Estimates for ideal, clean interfaces

With estimated r2SCAN+rVV10, we obtain for Pnma ZrPtGe(100) on P6/mmm MgB2(0001) a W_sep of 4.74 J/m^2. Calculations on a film of CsCl-type TbMg(111) on marcasite-type NiSb2(010) with estimated r2SCAN+rVV10 yield a W_sep of 2.47 J/m^2. Calculations on a film of face-centered cubic Au(111) on Cu3Au-type HfIr3(111) with estimated r2SCAN+rVV10 yield a W_sep of 3.39 J/m^2. With estimated r2SCAN+rVV10, we obtain for a film of cubic NiMnSb(111) on anti-ThCr2Si2-type Gd2BiO2(101) a W_sep of 2.12 J/m^2. With estimated r2SCAN+rVV10, we obtain for a film of cubic Fe3O4(111) on orthorhombic SrCaGe(100) (remark: this method failed a lab check: work of separation) a W_sep of 2.21 J/m^2. Calculations on a film of cubic TaN(100) on monoclinic Ga2S3(010) with estimated r2SCAN+rVV10 (remark: this method failed a lab check: work of separation) yield a W_sep of 1.09 J/m^2. With estimated r2SCAN+rVV10, we obtain for a film of L12 ScRh3(111) on β-Zr2N2S(0001) (remark: this method failed a lab check: work of separation) a W_sep of 2.57 J/m^2. Calculations on a film of A15 Nb3Te(100) on cubic ZrB12(100) with estimated r2SCAN+rVV10 yield a W_sep of 4.95 J/m^2. With estimated r2SCAN+rVV10, we obtain for a film of hexagonal YCu5(0001) on hexagonal VB2(10-12) a W_sep of 3.48 J/m^2. Calculations on Pm-3n Nb3Au(100) on P4/nmm Bi2OS2(001) with estimated r2SCAN+rVV10 (remark: this method failed a lab check: work of separation) yield a W_sep of 2.66 J/m^2. With estimated r2SCAN+rVV10, we obtain for a film of hexagonal Co(10-10) on hexagonal Tc(0001) a W_sep of 4.71 J/m^2. With estimated r2SCAN+rVV10, we obtain for a film of rhombohedral CuFeO2(01-12) on cubic SrS(100) a W_sep of 0.68 J/m^2.